Output of a DFT surrogate for real and hypothetical materials (not first-principles results).

Crystal	Theory	Remark	Mass density ρ_m [g cm⁻³]
Ge–Sb–S glass (53 at.% Ge, 17 at.% Sb and 30 at.% S)	ML-r2SCAN+rVV10	a learned potential made the glass	4.59
TaSiGaOx glass (Ta:Si:Ga = 74:22:4)	ML-r2SCAN+rVV10	a learned potential made the glass	6.24
non-crystalline Zr–W–Ni–Ta (52 at.% Zr, 18 at.% W, 15 at.% Ni and 15 at.% Ta)	ML-r²SCAN	a learned potential made the glass	10.12
tin gallium aluminum oxide glass (Ga/(Sn+Ga+Al) = 0.15, Al/(Sn+Ga+Al) = 0.06)	ML-r2SCAN+rVV10	a learned potential made the glass	6.30
Si-Al-O-N glass (cation ratio Si:Al = 65:35, N/(N+O) = 0.52)	ML-r2SCAN+rVV10	a learned potential made the glass	2.92
non-crystalline Fe–Co–B (47 at.% Fe, 22 at.% Co and 31 at.% B)	ML-r²SCAN	a learned potential made the glass	7.41
SnMgGeOx glass (Sn:Mg:Ge = 54:33:13)	ML-r2SCAN+rVV10	a learned potential made the glass	5.49
SiCaOx glass (Si:Ca = 65:35)	ML-r2SCAN+rVV10	a learned potential made the glass	2.64
Ge–Te–Se glass (36 at.% Ge, 50 at.% Te and 14 at.% Se)	ML-r2SCAN+rVV10	a learned potential made the glass	5.20
indium germanium oxide glass (Ge/(In+Ge) = 0.22)	ML-r2SCAN+rVV10	a learned potential made the glass	6.39
SiKOx glass (Si:K = 72:28)	ML-r2SCAN+rVV10	a learned potential made the glass	2.24
amorphous La42Hf37Sr21 oxynitride with 43% N	ML-r2SCAN+rVV10	a learned potential made the glass	6.91
amorphous Zr93Cr7 oxide	ML-r2SCAN+rVV10	a learned potential made the glass	5.46
amorphous Si73Ti21Nb6 oxide	ML-r2SCAN+rVV10	a learned potential made the glass	2.54
ZrBaTiOx glass (Zr:Ba:Ti = 46:44:10)	ML-r2SCAN+rVV10	a learned potential made the glass	5.16
LaZrGaOx glass (La:Zr:Ga = 66:18:16)	ML-r2SCAN+rVV10	a learned potential made the glass	5.97
non-crystalline Zr–Mo–Ni–B (48 at.% Zr, 32 at.% Mo, 14 at.% Ni and 6 at.% B)	ML-r²SCAN	a learned potential made the glass	7.71
InYNbOx glass (In:Y:Nb = 46:42:12)	ML-r2SCAN+rVV10	a learned potential made the glass	5.92
amorphous W62Ga5Se16S17	ML-r2SCAN+rVV10	a learned potential made the glass	13.01
amorphous W58Al42 oxynitride with 12% N	ML-r2SCAN+rVV10	a learned potential made the glass	5.39
non-crystalline W–Co–B (47 at.% W, 29 at.% Co and 24 at.% B)	ML-r²SCAN	a learned potential made the glass	14.76
amorphous Hf37Na24Ti20Al19 oxide	ML-r2SCAN+rVV10	a learned potential made the glass	5.84
Fe–Sc–B–S glass (62 at.% Fe, 21 at.% Sc, 13 at.% B and 4 at.% S)	ML-r²SCAN	a learned potential made the glass	5.82
Si–Te–Se–S glass (8 at.% Si, 11 at.% Te, 6 at.% Se and 75 at.% S)	ML-r2SCAN+rVV10	a learned potential made the glass	2.63
non-crystalline Fe–Hf–P (69 at.% Fe, 11 at.% Hf and 20 at.% P)	ML-r²SCAN	a learned potential made the glass	8.34
amorphous Fe53Y31Al16 oxide	ML-r2SCAN+rVV10	a learned potential made the glass	4.90
amorphous Al51Si30B14Y5 oxynitride with 46% N	ML-r2SCAN+rVV10	a learned potential made the glass	3.04
Al–Ge–Sb–Se glass (33 at.% Al, 10 at.% Ge, 24 at.% Sb and 33 at.% Se)	ML-r2SCAN+rVV10	a learned potential made the glass	4.56
zinc silicon oxide glass (Si/(Zn+Si) = 0.14)	ML-r2SCAN+rVV10	a learned potential made the glass	4.98
Si-Ba-O-N glass (cation ratio Si:Ba = 90:10, N/(N+O) = 0.35)	ML-r2SCAN+rVV10	a learned potential made the glass	2.95
amorphous Ni61Zn18Y13Co8	ML-r²SCAN	a learned potential made the glass	7.93
SiBPAlOx glass (Si:B:P:Al = 28:26:24:22)	ML-r2SCAN+rVV10	a learned potential made the glass	2.25